Machine-learning estimates, not calculations

Compound  Method  Remark  Result
NaTl-type LiGa(100) covered by cubic TiN(100)  ML-estimated r2SCAN+rVV10  -  separation work 1.72 J/m^2
zinc-blende ZnTe(111)B covered by cubic FeNi3(111)  ML-estimated r2SCAN+rVV10  this method failed a lab check: work of separation  separation work 1.74 J/m^2
cubic Rb2TeCl6(100) covered by tetragonal HfO2(100)  ML-estimated r2SCAN+rVV10  -  separation work 0.31 J/m^2
chalcopyrite CaGeN2(110) covered by trigonal CaZn2P2(0001)  ML-estimated r2SCAN+rVV10  -  separation work 1.18 J/m^2
Pd(001) on Nb2C(0001) (anti-CdI2 structure)  ML-estimated r2SCAN+rVV10  this method has passed no lab check, and failed one on pairs that react  ideal work of separation (W_sep) 5.61 J/m^2
P6/mmm LaGa2(10-12) on Cmcm ScSi(010)  ML-estimated r2SCAN+rVV10  -  separation work 1.79 J/m^2
Fm-3m Co2MnAl(110) on Pm-3m ZrIr3(100)  ML-estimated r2SCAN+rVV10  -  separation work 5.2 J/m^2
CrB-type NiB(010) covered by cubic SrHg(110)  ML-estimated r2SCAN+rVV10  -  separation work 2.07 J/m^2
orthorhombic Cu2GeTe3(010) covered by cubic ScAl3(110)  ML-estimated r2SCAN+rVV10  -  separation work 1.59 J/m^2
orthorhombic PdGe(011) covered by orthorhombic Ru2Si(100)  ML-estimated r2SCAN+rVV10  -  separation work 3.47 J/m^2
hcp Os(0001) covered by B27-TiB(101)  ML-estimated r2SCAN+rVV10  -  separation work 5.02 J/m^2
spinel MgSc2S4(110) covered by orthorhombic InS(010)  ML-estimated r2SCAN+rVV10  -  separation work 0.7 J/m^2